{"formula": "ordered Hg0.25Cd0.75Te", "sg": "P-43m", "case": "N-for-Te substitution (NTe)", "xc": "ML-r2SCAN+rVV10 with HSE06 band edges", "remark": "further charges may be stable", "acceptor ionization energy (0/−1) [eV]": 0.05}
{"formula": "SrIn2Se4", "sg": "Fddd", "case": "As-for-In substitution (AsIn)", "xc": "ML-HSE", "remark": "further charges may be stable", "acceptor ionization energy (0/−1) [eV]": 2.31}